Estimates for ideal, clean interfaces

ML-predicted r2SCAN+rVV10 gives the P4/mmm TaRu (110)/Cmc21 SrBi2Ta2O9 (100) interface (remark: this method failed a lab check: work of separation) a work of separation W_sep of 3.37 J/m^2.
ML-predicted r2SCAN+rVV10 predicts that the P63/mmc Ti (0001)/Pm-3m Cu3Au (100) interface has a work of separation W_sep of 4.34 J/m^2.
ML-predicted r2SCAN+rVV10 predicts that the Immm CsO (010)/Cc Cu2GeS3 (010) interface has a work of separation W_sep of 0.56 J/m^2.
ML-predicted r2SCAN+rVV10 predicts that the P-3m1 Ag2F (10-10)/Pm-3m LaPd3 (100) interface has a work of separation W_sep of 2.67 J/m^2.
ML-predicted r2SCAN+rVV10 gives the P6/mmm NdGa2 (10-11)/I4/mmm TiAl3 (112) interface a work of separation W_sep of 2.31 J/m^2.
ML-predicted r2SCAN+rVV10 gives the P63/mcm Hf5Si3 (10-10)/Pm-3m RuAl (110) interface a work of separation W_sep of 4.57 J/m^2.
ML-predicted r2SCAN+rVV10 gives the P63mc MoN (10-11)/Pnma PdGe (011) interface a work of separation W_sep of 2.26 J/m^2.
ML-predicted r2SCAN+rVV10 predicts that the Fm-3m DyH2 (111)/F-43m GaP (110) interface (remark: this method failed a lab check: work of separation) has a work of separation W_sep of 1.41 J/m^2.